Predictions of a model fitted to DFT (not calculations).

an ML model of a learned potential predicts that a-Te₄₅Ge₃₇Ga₁₃Se₅ has a ρ_mass of 5.24 g/cm^3. ML-r2SCAN meta-GGA gives ZrO₂ with a Hf₃Mg overlayer (remark: a learned potential made the glass) a work of adhesion Wad for rigid separation of 3.38 J m-2. ML-r2SCAN+rVV10 with HSE06 band edges predicts that a Ru(0001) contact to MoSi₂N₄ monolayer (remark: this method failed a lab check) has an n-SBH of 0.35 eV. ML-r2SCAN+rVV10 with HSE06 band edges predicts that tetragonal TiAl(101) on orthorhombic Sr₂Ta₂O₇(010) (remark: this method failed a lab check) has an n-SBH of -0.05 eV. ML-r2SCAN+rVV10 with HSE06 band edges predicts that fcc Ag(110) on cubic NaCl(100), fit 2 (remark: this method failed a lab check) has an n-SBH of 2.46 eV. ML-r2SCAN meta-GGA predicts that MgInCrS₄ (magnesium indium chromium sulfide) (Imma, orthorhombic) has an average electron effective mass of 0.96 m_e. ML-r2SCAN+rVV10 predicts that amorphous Hf46La34Al20 oxynitride with 10% N (remark: a learned potential made the glass) has an E_form of -3.44 eV/atom. ML-r2SCAN meta-GGA gives Ta3Re3Co2B (P-62m) a shear modulus μ of 143 GPa. ML-HSE06 hybrid DFT predicts that NiPt₂Te₂ (nickel platinum telluride) (C2/c, monoclinic) has a predicted E_gap of 0.00 eV. an ML model of a dielectric-dependent hybrid with spin–orbit coupling predicts that Ca0.5Pb0.5TiO3/PbTiO3 on Ba0.5Sr0.5TiO3(001) (remark: this method failed a lab check) has a ΔEc (second layer relative to the first layer) of -0.10 eV. ML-GGA-PBEsol predicts that TiMnGe₂ (titanium manganese germanide) (Pbam, orthorhombic) has a predicted E_gap of 0.00 eV. ML-r2SCAN meta-GGA gives Y₃AgSiS₇ (P6₃, hexagonal) a shear modulus μ of 35.2 GPa. ML-r2SCAN with HSE06's shift gives a-Se₇₆Ge₁₄Si₁₀ (remark: a learned potential made the glass; this method failed a lab check) a predicted optical band gap Eg from the Tauc plot of 1.76 eV. ML-r2SCAN meta-GGA gives Mn₂Cd₃Se₁₀ (manganese cadmium selenide) (Pa3̄, cubic) (remark: without LO-TO splitting) a highest-frequency Γ mode without LO–TO splitting of 252 1/cm. ML-GGA-PBEsol gives Lu₅Si₃C (101̄0) (P6₃/mcm, hexagonal) a surface energy σ of 1.50 J m-2. ML-r2SCAN meta-GGA predicts that a CaAg/GaAs(110) Schottky contact has an interface energy E_int of -0.92 J m-2. ML-r2SCAN meta-GGA predicts that MnPd₂ intermetallic (P3̄m1, trigonal) has a shear modulus μ of 57 GPa. ML-r2SCAN meta-GGA gives NaLiHfGeO₅ (P2₁, monoclinic) a static k value of 11.3. ML-r2SCAN meta-GGA predicts that ThZr₂VSi₆Se₂ (P4mm, tetragonal) has a shear modulus μ of 77 GPa. ML-r2SCAN meta-GGA predicts that ZrO₂ with a Mo₃C overlayer (remark: a learned potential made the glass) has a work of adhesion Wad for rigid separation of 2.59 J m-2. ML-r2SCAN meta-GGA gives Si9Ge3PRh3 (Pm) a ħω_p of 2.49 eV. ML-r2SCAN meta-GGA predicts that Ba₂BeSe₃ (barium beryllium selenide) (Pnma, orthorhombic) has an isotopically pure average lattice thermal conductivity at 300 K (r2SCAN, BTE) of 1.55 W/m·K. ML-r2SCAN+rVV10 predicts that Ba₄Be₂Sb₂S₃ (P3̄m1, trigonal) has a predicted E_gap of 0.51 eV. ML-HSE06 hybrid DFT gives Gd₆AlB₃H₆O₁₈ (Cc, monoclinic) a predicted E_gap of 6.19 eV.